* amorphous hafnium lanthanum strontium oxide (La/(Hf+La+Sr) = 0.27, Sr/(Hf+La+Sr) = 0.25): ML-r2SCAN+rVV10 (remark: a learned potential made the glass) formation energy -3.6 eV/atom
* tetragonal Co₄HfH₄ (space group I4/m, No. 87): ML-GGA-PBEsol formation energy -0.2 eV/atom
* hexagonal Ti(0001) on a rhombohedral SrZrN₂(10-14) substrate: ML-r2SCAN+rVV10 with HSE06 band edges (remark: this method failed a lab check) n-type SBH -0.3 eV
* tetragonal RhPdC₄Ga₄ (space group I4/m, No. 87): ML-r2SCAN+rVV10 bulk modulus B0 155 GPa
* amorphous magnesium tin oxide (Sn/(Mg+Sn) = 0.42): ML-r²SCAN (remark: a learned potential made the glass) zero-frequency dielectric constant 13
* Sc2Ge2TeS4 (space group P-3m1): ML-r²SCAN bulk modulus B0 30 GPa
* amorphous SiYBaON (24.2 at.% Si, 9.7 at.% Y, 6.4 at.% Ba, 40.6 at.% O and 19.1 at.% N): ML-r²SCAN (remark: a learned potential made the glass) formation energy -2.6 eV/atom
* monoclinic Zn₅Rh₄Ge (space group C2/m, No. 12): ML-r²SCAN bulk modulus B0 172 GPa
* monoclinic CdAg₄Ge₂S₇ (space group Cc, No. 9): ML-r²SCAN static k value 10
* orthorhombic BiBaTeF₁₀ (space group Imm2, No. 44): ML-HSE electronic contribution to the dielectric constant 2.5
* NaLa2OsO6 (space group P21/c), (010) surface, from the bulk band edges: ML-r²SCAN ionization energy 4.7 eV
* ω-Hf, Si as a dilute alloying solute: ML-r²SCAN solution enthalpy referenced to the pure solute element -0.6 eV